ZrMn4Ni15 [P4/mmm] was studied in ML-DFT-r2SCAN, where its N(EF) including spin-orbit coupling equals 0.519 per eV per atom.
tetragonal In5AgTe4O4 [P-42m, tetragonal] was studied in ML-r2SCAN+rVV10 and r2SCAN, where its square of the largest thickness-shear coupling factor k equals 2.4 %.